Cu2CdSnTeSe3 (Cm, monoclinic), copper vacancy defect (v_Cu)
functional: ML-r²SCAN+rVV10 with HSE06 band edges
remark: further charges may be stable
transition level above valence band (0/-1): 0.03 eV

ScSiTe3 (R-3), Al on Si's site
functional: ML-HSE06
remark: further charges may be stable
transition level above valence band (0/-1): 0.19 eV

Cs3ZnH5 (I4/mcm, tetragonal), lithium at the zinc position (Li_Zn)
functional: ML-r²SCAN with HSE06 band edges
remark: further charges may be stable
transition level above valence band (0/-1): 1.05 eV

Mg2P2Se6 (R-3), P vacancy
functional: ML-r²SCAN+rVV10 with HSE06 band edges
remark: further charges may be stable
transition level above valence band (0/-1): 1.92 eV

BaLa2O4 (Fd-3m, cubic), vanadium at the lanthanum position
functional: ML-HSE06
remark: further charges may be stable
transition level above valence band (0/-1): 4.04 eV

RbLu(CO3)2 (C2/c), Hf on Lu's site
functional: ML-r²SCAN with HSE06 band edges
remark: further charges may be stable
transition level above valence band (0/-1): 6.00 eV

SrCa2Mg2Zn4As6 (I-42m, tetragonal), oxygen at the arsenic position (O_As)
functional: ML-HSE06
remark: further charges may be stable
transition level above valence band (0/-1): 0.92 eV

La2Cr2GaSn7O22 (P-1, triclinic), gallium-on-lanthanum antisite (Ga_La)
functional: ML-r²SCAN with HSE06 band edges
remark: further charges may be stable
transition level above valence band (0/-1): 2.26 eV

CaCuAs (P63/mmc, hexagonal), oxygen at the arsenic position (O_As)
functional: ML-HSE06
remark: further charges may be stable
transition level above valence band (0/-1): 0.14 eV

BaSi2O2N2 (Pbcn, orthorhombic), potassium at the barium position (K_Ba)
functional: ML-DD-RSH-CAM
remark: further charges may be stable
transition level above valence band (0/-1): 1.26 eV

hafnium(IV) nitride (P31c, trigonal), nitrogen-on-hafnium antisite (N_Hf)
functional: ML-r²SCAN with HSE06 band edges
remark: further charges may be stable
transition level above valence band (0/-1): 1.18 eV

CuP10 (P-1, triclinic), oxygen at the phosphorus position (O_P)
functional: ML-r²SCAN+rVV10 with HSE06 band edges
remark: further charges may be stable
transition level above valence band (0/-1): 1.15 eV

CdMn4Se4S (R3m, rhombohedral), oxygen at the sulfur position (O_S)
functional: ML-r²SCAN+rVV10 with HSE06 band edges
remark: further charges may be stable
transition level above valence band (0/-1): 2.61 eV

K3BAs2 (C2/c, monoclinic), carbon at the arsenic position (C_As)
functional: ML-r²SCAN+rVV10 with HSE06 band edges
remark: further charges may be stable
transition level above valence band (0/-1): 1.17 eV

YIn12B3O24 (R-3c), Te on O's site
functional: ML-r²SCAN with HSE06 band edges
remark: further charges may be stable
transition level above valence band (0/-1): 3.49 eV

arsenic(III) sulfide (P-1, triclinic), chlorine at the sulfur position (Cl_S)
functional: ML-r²SCAN+rVV10 with HSE06 band edges
remark: further charges may be stable
transition level above valence band (0/-1): 1.59 eV